Neural-network predictions (not calculations)

When TiSi2Se6 [C2/c, monoclinic] is calculated with ML-r2SCAN, the net magnetic moment is 0.00 μB/atom.

When CaRhAs [I41md] is calculated with ML-r2SCAN, the width of hyperbolic range is 0.00 eV.

When TiRu(100) grown on SrWO4(001), coincidence cell 2 is calculated with ML-r2SCAN+rVV10, the interface dipole is 0.5 eV.

We ran ML-r2SCAN on La2Rh3AuSn4 [P-4m2, tetragonal] and found that its interband ε2 (1.25 eV) is 19.

We ran ML-r2SCAN+rVV10 on AlCrPd4O12 [C2/m] and found that its resistivity times mean free path along best axis is 73 ×10⁻¹⁶ Ω m².

We ran ML-r2SCAN+rVV10 on In8Te9As7AuS47 [P1, triclinic] and found that its electron density of states mass is 4 m_e.

We ran ML-r2SCAN+rVV10 and PBEsol+U on Mg4MnTe5 [I-4, tetragonal] and found that its largest harvesting figure is 0.3 GPa.

When Rb3ThU2TiBiS8 [C2/m, monoclinic] is calculated with ML-r2SCAN+rVV10, the resistivity times mean free path along best axis is 99 ×10⁻¹⁶ Ω m².

When Ca2Sr4Bi3F2 [I4/mmm, tetragonal] is calculated with ML-r2SCAN+rVV10, the volume is 30 Å³/atom.

We ran ML-DD-r2SCANH with spin-orbit coupling on Mg8Zn2Se5O5 [Cmm2, orthorhombic] and found that its excess of the least direct gap over the band gap by DD-r2SCANH is 0.00 eV.

We ran ML-r2SCAN on Ag2Sc2SiS6 [Cc, monoclinic] and found that its zero point energy is 41 meV/atom.

When Ba2GaTaO6 [P1] is calculated with ML-r2SCAN, the Poisson ratio is 0.28.